Estimated by a model fitted to DFT

Fm-3m NdS(100)/P2_13 RhSi(100) stack by surrogate r²SCAN+rVV10 -> ideal work of separation (W_sep) 1.8 J/m^2
Fm-3m Cs2PbCl6(110)/P-4m2 AlInAs2(112) [zincblende (110)] stack by surrogate r²SCAN+rVV10 -> ideal work of separation (W_sep) 0.9 J/m^2
Fd-3m HfW2(100)/P4/nmm CuMnAs(001) stack by surrogate r²SCAN+rVV10 -> ideal work of separation (W_sep) 4.5 J/m^2
P6_3/mmc V2GaC(0001)/P3_112 V6C5(0001) stack by surrogate r²SCAN+rVV10 -> ideal work of separation (W_sep) 6.8 J/m^2
Pm-3m PdCu3(100) on Cmcm LaRh(010) by surrogate r²SCAN+rVV10 -> ideal work of separation (W_sep) 2.5 J/m^2
Fm-3m Pd(110)/P2_1/m PbTi3O7(100) stack by surrogate r²SCAN+rVV10 (remark: this method failed a lab check: work of separation) -> ideal work of separation (W_sep) 1.1 J/m^2
Pnma Sr3SiO(010)/P4_12_12 SiO2(100) stack by surrogate r²SCAN+rVV10 -> ideal work of separation (W_sep) 2.4 J/m^2
Fm-3m KH(100) on Fm-3m CdF2(111) by surrogate r²SCAN+rVV10 -> ideal work of separation (W_sep) 0.5 J/m^2
Cmcm CrB(010)/Pm-3m PrB6(111) stack by surrogate r²SCAN+rVV10 -> ideal work of separation (W_sep) 3.3 J/m^2
Pm-3m HfIr3(111)/P4/mmm FePt(101) stack by surrogate r²SCAN+rVV10 -> ideal work of separation (W_sep) 4.9 J/m^2
Pm-3m ErMg(111)/Fm-3m BaO(100) stack by surrogate r²SCAN+rVV10 (remark: this method failed a lab check: work of separation) -> ideal work of separation (W_sep) 1.3 J/m^2
Pm-3m ErMg(100)/I4/mcm Cr5B3(001) stack by surrogate r²SCAN+rVV10 -> ideal work of separation (W_sep) 4.3 J/m^2
Si-terminated Mo5Si3(110)/Ce(001) interface by surrogate r²SCAN+rVV10 (remark: this method has passed no lab check, and failed one on pairs that react) -> separation work 3 J/m^2
P-6m2 MoC(10-10) on Cmcm LaRh(111) by surrogate r²SCAN+rVV10 -> ideal work of separation (W_sep) 3.4 J/m^2
P4/nmm TaMoN(001)/Im-3m Na(100) stack by surrogate r²SCAN+rVV10 -> ideal work of separation (W_sep) 0.7 J/m^2
I4/mmm WSi2(001)/P-3m1 SrMg2Sb2(0001) stack by surrogate r²SCAN+rVV10 (remark: this method failed a lab check: work of separation) -> ideal work of separation (W_sep) 1.3 J/m^2
B-terminated TiB2(0001)/Cu(111) interface by surrogate r²SCAN+rVV10 (remark: this method has passed no lab check, and failed one on pairs that react) -> separation work 4.1 J/m^2
P6_3/mcm Ti5Si3(0001)/Fd-3m YRh2(100) stack by surrogate r²SCAN+rVV10 -> ideal work of separation (W_sep) 4.4 J/m^2
P-6m2 MoP(0001)/P-6m2 WC(10-10) stack by surrogate r²SCAN+rVV10 -> ideal work of separation (W_sep) 5.9 J/m^2
Pm-3m ErMg(110) on C2/m Ni3Sn4(100) by surrogate r²SCAN+rVV10 -> ideal work of separation (W_sep) 3 J/m^2
P-6m2 WC(10-10)/Fm-3m KF(100) stack by surrogate r²SCAN+rVV10 (remark: this method failed a lab check: work of separation) -> ideal work of separation (W_sep) 0.3 J/m^2
P4/mmm TiAl(101) on P6222 TaGe2(0001) by surrogate r²SCAN+rVV10 -> ideal work of separation (W_sep) 4 J/m^2
P6_3/m Nb3S4(10-10)/I-43d Th3Sb4(110) stack by surrogate r²SCAN+rVV10 (remark: this method failed a lab check: work of separation) -> ideal work of separation (W_sep) 1.5 J/m^2
Pm-3m FeNi3(111)/P6/mmm ZrB2(0001) stack by surrogate r²SCAN+rVV10 -> ideal work of separation (W_sep) 5 J/m^2